At the ML-DFT-r2SCAN level, amorphous As74Sc26 oxynitride with 22% N (remark: a learned potential made the glass) shows a predicted electronic gap counting tail states of 2.8 eV.
According to ML-r2SCAN+D3, amorphous Ge42Ga8Si7Te43 (remark: a learned potential made the glass) has a predicted bandgap energy with band tails omitted of 1.1 eV.
At the ML-r2SCAN+D3 level, amorphous S13As20Ga57Se10 (remark: a learned potential made the glass) shows a predicted bandgap energy with band tails omitted of 1.7 eV.
At the ML-DFT-r2SCAN level, amorphous 78SiO2-15.9La2O3-6.1Y2O3 (mol%) (remark: a learned potential made the glass) shows a predicted electronic gap counting tail states of 4.6 eV.
According to ML-DFT-r2SCAN, amorphous 89.5SiO2-10.5Sc2O3 (mol%) (remark: a learned potential made the glass) has a predicted electronic gap counting tail states of 4.5 eV.
According to ML-DFT-HSE06, a-Sb12Ge14As74 (remark: a learned potential made the glass) has a predicted bandgap energy with band tails omitted of 1.6 eV.
At the ML-DFT-HSE06 level, amorphous Se58La31Al11 oxide (remark: a learned potential made the glass) shows a predicted electronic gap counting tail states of 4.7 eV.
At the ML-DFT-HSE06 level, a-Si0.88La0.12O1.637N0.202 (remark: a learned potential made the glass) shows a predicted electronic gap counting tail states of 4.9 eV.
At the ML-DFT-r2SCAN level, amorphous Al32Si32Sc21Y15 oxide (remark: a learned potential made the glass) shows a predicted electronic gap counting tail states of 4.4 eV.
According to ML-r2SCAN+D3, a-As49Si10Se41 (remark: a learned potential made the glass) has a predicted bandgap energy with band tails omitted of 1.7 eV.
According to ML-DFT-HSE06, a-Sb37As23Te40 (remark: a learned potential made the glass) has a predicted bandgap energy with band tails omitted of 1.2 eV.
At the ML-r2SCAN+D3 level, a-Sb12Ge8As4Se76 (remark: a learned potential made the glass) shows a predicted bandgap energy with band tails omitted of 1.4 eV.
At the ML-DFT-HSE06 level, a-As41Si17Se36Te6 (remark: a learned potential made the glass) shows a predicted bandgap energy with band tails omitted of 2.1 eV.
At the ML-r2SCAN+D3 level, amorphous As11Sb21Si28Te19S21 (remark: a learned potential made the glass) shows a predicted bandgap energy with band tails omitted of 1.3 eV.
At the ML-DFT-r2SCAN level, amorphous 79.5SiO2-15.1Sc2O3-5.4Y2O3 (mol%) (remark: a learned potential made the glass) shows a predicted electronic gap counting tail states of 4.4 eV.
According to ML-DFT-HSE06, a-Si0.86Al0.07Y0.07O1.761N0.112 (remark: a learned potential made the glass) has a predicted electronic gap counting tail states of 5.3 eV.
At the ML-DFT-r2SCAN level, amorphous Sn51Mg39Al10 oxide (remark: a learned potential made the glass) shows a predicted electronic gap counting tail states of 2.9 eV.
At the ML-DFT-HSE06 level, a-Mg0.56Si0.32Sr0.12O1.168N0.102 (remark: a learned potential made the glass) shows a predicted electronic gap counting tail states of 4.4 eV.
According to ML-DFT-HSE06, amorphous 63.4SiO2-19.5Al2O3-14.6TiO2-2.4La2O3 (mol%) (remark: a learned potential made the glass) has a predicted electronic gap counting tail states of 4.6 eV.
According to ML-DFT-r2SCAN, a-Mg0.79Si0.21O1.005N0.137 (remark: a learned potential made the glass) has a predicted electronic gap counting tail states of 3.0 eV.
According to ML-DFT-HSE06, amorphous Sr50Si36Y14 oxynitride with 22% N (remark: a learned potential made the glass) has a predicted electronic gap counting tail states of 3.6 eV.
According to ML-r2SCAN+D3, a-Sb41Se59 (remark: a learned potential made the glass) has a predicted bandgap energy with band tails omitted of 1.4 eV.
At the ML-r2SCAN+D3 level, amorphous As21Sb6S63Se10 (remark: a learned potential made the glass) shows a predicted bandgap energy with band tails omitted of 1.8 eV.
According to ML-DFT-r2SCAN, a-La0.51Si0.4Y0.09O0.904N0.531 (remark: a learned potential made the glass) has a predicted electronic gap counting tail states of 3.0 eV.
According to ML-DFT-r2SCAN, amorphous 96SiO2-4MgO (mol%) (remark: a learned potential made the glass) has a predicted electronic gap counting tail states of 5.0 eV.
According to ML-DFT-r2SCAN, amorphous Sc58Si27Al15 oxide (remark: a learned potential made the glass) has a predicted electronic gap counting tail states of 4.2 eV.
According to ML-r2SCAN+D3, a-Ge41Si10Se49 (remark: a learned potential made the glass) has a predicted bandgap energy with band tails omitted of 1.5 eV.
At the ML-DFT-HSE06 level, a-Si0.74Y0.26O0.994N0.584 (remark: a learned potential made the glass) shows a predicted electronic gap counting tail states of 4.5 eV.
At the ML-DFT-r2SCAN level, a-Si0.76Al0.24O1.637N0.162 (remark: a learned potential made the glass) shows a predicted electronic gap counting tail states of 4.3 eV.
According to ML-DFT-r2SCAN, a-Ta0.41Si0.35Y0.24O1.043N0.695 (remark: a learned potential made the glass) has a predicted electronic gap counting tail states of 2.7 eV.
According to ML-r2SCAN+D3, a-As19Si11S70 (remark: a learned potential made the glass) has a predicted bandgap energy with band tails omitted of 2.4 eV.
According to ML-DFT-r2SCAN, amorphous As53Mg47 oxide (remark: a learned potential made the glass) has a predicted electronic gap counting tail states of 3.4 eV.